# Neural-network predictions for known or invented materials

We ran ML-HSE06+SOC on the interface of Ga$_{0.3125}$In$_{0.6875}$As with Ga$_{0.9375}$In$_{0.0625}$As, coherently strained to (001)-oriented In$_{0.625}$Al$_{0.375}$As and found that its predicted band gap E$_{g}$ of the first layer is 0.452 eV.
We ran ML-HSE06+SOC on the interface of Mg$_{0.8125}$Hg$_{0.1875}$S with Ge, coherently strained to (001)-oriented GaAs and found that its predicted band gap E$_{g}$ of the first layer is 3.17 eV.
When the interface of CdTe$_{0.4375}$S$_{0.5625}$ with Al$_{0.8125}$In$_{0.1875}$Sb, coherently strained to (001)-oriented ZnTe is calculated with ML-HSE06+SOC, the predicted band gap E$_{g}$ of the first layer is 1.30 eV.
We ran ML-HSE06+SOC on the interface of GaSb with Al$_{0.5}$In$_{0.5}$Sb, coherently strained to (001)-oriented GaSb and found that its predicted band gap E$_{g}$ of the first layer is 0.58 eV.
We ran ML-HSE06+SOC on the interface of Al$_{0.4375}$In$_{0.5625}$P with Cd$_{0.125}$Zn$_{0.875}$Se, coherently strained to (001)-oriented In$_{0.0625}$Ga$_{0.9375}$As and found that its predicted band gap E$_{g}$ of the first layer is 2.23 eV.
We ran ML-HSE06+SOC on the interface of AlAs with In$_{0.0625}$Ga$_{0.9375}$As$_{0.0625}$P$_{0.9375}$, coherently strained to (001)-oriented GaAs$_{0.8125}$Sb$_{0.1875}$ and found that its predicted band gap E$_{g}$ of the first layer is 1.90 eV.
When the interface of Hg$_{0.25}$Cd$_{0.75}$Se$_{0.0625}$Te$_{0.9375}$ with Hg$_{0.5}$Zn$_{0.0625}$Mg$_{0.4375}$Te, coherently strained to (001)-oriented Cd$_{0.1875}$Mg$_{0.8125}$Te is calculated with ML-HSE06+SOC, the predicted band gap E$_{g}$ of the first layer is 0.71 eV.
When the interface of MgTe$_{0.875}$S$_{0.125}$ with CdS$_{0.1875}$Se$_{0.125}$Te$_{0.6875}$, coherently strained to (110)-oriented CdSe$_{0.25}$Te$_{0.75}$ is calculated with ML-HSE06+SOC, the predicted band gap E$_{g}$ of the first layer is 2.72 eV.
We ran ML-HSE06+SOC on the interface of AlP with Al$_{0.75}$Ga$_{0.25}$As$_{0.4375}$Sb$_{0.5625}$, coherently strained to (001)-oriented InP and found that its predicted band gap E$_{g}$ of the first layer is 1.45 eV.
We ran ML-HSE06+SOC on the interface of Al$_{0.8125}$In$_{0.1875}$P with Ga$_{0.25}$In$_{0.75}$P, coherently strained to (001)-oriented GaAs and found that its predicted band gap E$_{g}$ of the first layer is 2.00 eV.
When GaAs0.625Sb0.375/AlAs0.0625Sb0.9375 on In0.125Al0.875Sb(001) is calculated with ML-HSE06+SOC, the predicted band gap E$_{g}$ of the first layer is 0.151 eV.
We ran ML-HSE06+SOC on the interface of Zn$_{0.625}$Mg$_{0.375}$S$_{0.5625}$Se$_{0.4375}$ with In$_{0.3125}$Al$_{0.6875}$As$_{0.3125}$P$_{0.6875}$, coherently strained to (001)-oriented AlAs$_{0.5}$P$_{0.5}$ and found that its predicted band gap E$_{g}$ of the first layer is 3.07 eV.
When the interface of Ga$_{0.0625}$In$_{0.9375}$As with Ga$_{0.75}$In$_{0.25}$Sb, coherently strained to (001)-oriented InP is calculated with ML-HSE06+SOC, the predicted band gap E$_{g}$ of the first layer is 0.333 eV.
We ran ML-HSE06+SOC on the interface of Ga$_{0.75}$In$_{0.25}$Sb with Ga$_{0.5625}$In$_{0.4375}$Sb, coherently strained to (110)-oriented InAs and found that its predicted band gap E$_{g}$ of the first layer is 0.423 eV.
We ran ML-HSE06+SOC on the interface of Al$_{0.4375}$In$_{0.5625}$As with In$_{0.1875}$Al$_{0.8125}$As$_{0.5625}$Sb$_{0.4375}$, coherently strained to (001)-oriented InP and found that its predicted band gap E$_{g}$ of the first layer is 1.29 eV.
We ran ML-HSE06+SOC on the interface of In$_{0.25}$Ga$_{0.75}$As$_{0.3125}$Sb$_{0.6875}$ with AlSb$_{0.8125}$As$_{0.1875}$, coherently strained to (110)-oriented InAs$_{0.9375}$Sb$_{0.0625}$ and found that its predicted band gap E$_{g}$ of the first layer is 0.267 eV.
We ran ML-HSE06+SOC on the interface of Cd$_{0.4375}$Zn$_{0.5625}$Se with AlSb$_{0.3125}$As$_{0.6875}$, coherently strained to (001)-oriented InP and found that its predicted band gap E$_{g}$ of the first layer is 1.76 eV.
We ran ML-HSE06+SOC on the interface of GaP$_{0.125}$As$_{0.875}$ with In$_{0.4375}$Al$_{0.1875}$Ga$_{0.375}$As, coherently strained to (001)-oriented AlAs$_{0.3125}$Sb$_{0.6875}$ and found that its predicted band gap E$_{g}$ of the first layer is 0.406 eV.
We ran ML-HSE06+SOC on the interface of Ge$_{0.46875}$Si$_{0.53125}$ with Ge$_{0.125}$Si$_{0.875}$, coherently strained to (001)-oriented ZnSe and found that its predicted band gap E$_{g}$ of the first layer is 0.84 eV.
We ran ML-HSE06+SOC on the interface of In$_{0.625}$Ga$_{0.375}$As$_{0.875}$Sb$_{0.125}$ with GaSb$_{0.9375}$As$_{0.0625}$, coherently strained to (110)-oriented InP and found that its predicted band gap E$_{g}$ of the first layer is 0.347 eV.
We ran ML-HSE06+SOC on Zn0.5Cd0.5Se/Al0.25Ga0.75As0.8125Sb0.1875 on InP(001) and found that its predicted band gap E$_{g}$ of the first layer is 1.72 eV.
We ran ML-HSE06+SOC on the interface of Si$_{0.5625}$Ge$_{0.40625}$Sn$_{0.03125}$ with Ge$_{0.28125}$Si$_{0.71875}$, coherently strained to (110)-oriented Ge and found that its predicted band gap E$_{g}$ of the first layer is 0.87 eV.
We ran ML-HSE06+SOC on In0.5625Ga0.4375As0.1875P0.8125/GaAs0.6875P0.3125 on GaAs(001) and found that its predicted band gap E$_{g}$ of the first layer is 1.60 eV.
We ran ML-HSE06+SOC on the interface of Ga$_{0.625}$In$_{0.375}$As with Mg$_{0.625}$Cd$_{0.375}$Se, coherently strained to (001)-oriented In$_{0.375}$Ga$_{0.625}$As and found that its predicted band gap E$_{g}$ of the first layer is 0.72 eV.
We ran ML-HSE06+SOC on the interface of MgSe$_{0.3125}$S$_{0.6875}$ with GaAs, coherently strained to (001)-oriented Si and found that its predicted band gap E$_{g}$ of the first layer is 3.32 eV.
When In0.0625Al0.5Ga0.4375As/Zn0.3125Cd0.125Mg0.5625S0.375Se0.625 on In0.375Ga0.625As(110) is calculated with ML-HSE06+SOC, the predicted band gap E$_{g}$ of the first layer is 1.50 eV.
We ran ML-HSE06+SOC on the interface of InP with Ge$_{0.375}$Si$_{0.625}$, coherently strained to (001)-oriented GaAs and found that its predicted band gap E$_{g}$ of the first layer is 1.39 eV.
We ran ML-HSE06+SOC on the interface of Ga$_{0.5625}$In$_{0.4375}$As with Al$_{0.375}$Ga$_{0.625}$As$_{0.4375}$Sb$_{0.5625}$, coherently strained to (001)-oriented AlSb and found that its predicted band gap E$_{g}$ of the first layer is 0.192 eV.
We ran ML-HSE06+SOC on GaSb/In0.875Al0.125Sb on GaSb(001) and found that its predicted band gap E$_{g}$ of the first layer is 0.58 eV.
When In0.625Al0.25Ga0.125P/AlP0.25Sb0.75 on GaAs(001) is calculated with ML-HSE06+SOC, the predicted band gap E$_{g}$ of the first layer is 2.09 eV.
When the interface of Mg$_{0.375}$Zn$_{0.625}$S with Ge$_{0.90625}$Si$_{0.09375}$, coherently strained to (001)-oriented GaAs is calculated with ML-HSE06+SOC, the predicted band gap E$_{g}$ of the first layer is 3.37 eV.
When AlAs0.1875Sb0.8125/Cd0.3125Mg0.6875Se on Zn0.125Cd0.875Se(001) is calculated with ML-HSE06+SOC, the predicted band gap E$_{g}$ of the first layer is 1.50 eV.